tetragonal O6RhSr2Ta in I4/m by ML-r2SCAN shifted to the HSE06 gap → onset of direct absorption at 1 per μm 3.53 eV
triclinic BaH6O16S4 in P-1 by ML-r2SCAN+rVV10 shifted to the HSE06 gap → onset of direct absorption at 1 per μm 8.99 eV
C13H16N2O2 in Cc by ML-r2SCAN+rVV10 shifted to the HSE06 gap → onset of direct absorption at 1 per μm 4.44 eV
Cs2Ta4O11 in R-3c by ML-r2SCAN shifted to the HSE06 gap → onset of direct absorption at 1 per μm 5.12 eV
triclinic C6H6Cl2MnN4 in P-1 by ML-r2SCAN+rVV10 shifted to the HSE06 gap → onset of direct absorption at 1 per μm 3.53 eV
triclinic O24PZr11 in P1 by ML-r2SCAN+U shifted to the HSE06 gap → onset of direct absorption at 1 per μm 2.48 eV
monoclinic BaMo4O16Sc2 in C2/c by ML-r2SCAN shifted to the HSE06 gap → onset of direct absorption at 1 per μm 4.99 eV
rhombohedral Co6In2Sn4Te7Zr6 in R3m by ML-r2SCAN+rVV10 shifted to the HSE06 gap → onset of direct absorption at 1 per μm 1.23 eV
C19H20O in Cmc21 by ML-r2SCAN+rVV10 shifted to the HSE06 gap → onset of direct absorption at 1 per μm 4.29 eV
tetragonal As6Ba2Ge6Ra in P4_2mc by ML-r2SCAN+rVV10 shifted to the HSE06 gap → onset of direct absorption at 1 per μm 1.39 eV
orthorhombic CaCuScSe3 in Cmcm by ML-r2SCAN shifted to the HSE06 gap → onset of direct absorption at 1 per μm 1.95 eV
orthorhombic As3Mg3OTa in Pnma by ML-r2SCAN shifted to the HSE06 gap → onset of direct absorption at 1 per μm 1.80 eV
trigonal AsBFeH2O6 in P3_221 by ML-r2SCAN+U shifted to the HSE06 gap → onset of direct absorption at 1 per μm 4.55 eV
C14H17F3Sc4S in P-1 by ML-r2SCAN+rVV10 shifted to the HSE06 gap → onset of direct absorption at 1 per μm 3.60 eV
CaCd2IrO6 in Pm by ML-r2SCAN shifted to the HSE06 gap → onset of direct absorption at 1 per μm 1.69 eV
Rb2SrHgCl6 in Fm-3m by ML-r2SCAN+rVV10 shifted to the HSE06 gap → onset of direct absorption at 1 per μm 4.66 eV
Sr2ZnAs2 in Cmc21 by ML-r2SCAN shifted to the HSE06 gap → onset of direct absorption at 1 per μm 1.32 eV
CaMn16O32 in Pm by ML-r2SCAN+U shifted to the HSE06 gap → onset of direct absorption at 1 per μm 2.52 eV
monoclinic Al4AuInSe8 in C2 by ML-r2SCAN shifted to the HSE06 gap → onset of direct absorption at 1 per μm 2.01 eV
Ca2HfSnO6 in R3 by ML-r2SCAN+U shifted to the HSE06 gap → onset of direct absorption at 1 per μm 5.98 eV
CsAgSb2Cl8 in P-1 by ML-r2SCAN+rVV10 shifted to the HSE06 gap → onset of direct absorption at 1 per μm 3.81 eV
triclinic Al7GaO24Y8 in P-1 by ML-r2SCAN shifted to the HSE06 gap → onset of direct absorption at 1 per μm 7.07 eV
C10H18O2 in P21 by ML-r2SCAN+rVV10 shifted to the HSE06 gap → onset of direct absorption at 1 per μm 6.05 eV
triclinic C16H20CaO12As2 in P-1 by ML-r2SCAN+rVV10 shifted to the HSE06 gap → onset of direct absorption at 1 per μm 4.60 eV